# Machine-learning estimates for known or invented materials (not simulated directly)

With ML-r2SCAN+U+rVV10, we obtain for TiMoTeO₆ [P2₁2₁2, no. 18] an energy of the next same-spin conduction band above the lowest conduction band of 0.02 eV.
With ML-DFT (r2SCAN), we obtain for Co4HPdW2 [I4/mmm] a second-order elastic constant C44 of 135.1 GPa.
Calculations on Ca4SbAsO [I4mm] with ML-DFT (r2SCAN) yield an IR intensity of the most intense mode of 1416 km/mol.
Calculations on Y₆TiO₈(PO₄)₂ [C2, no. 5] with ML-DFT (r2SCAN) yield a largest longitudinal piezoelectric voltage constant of 80 mV m/N.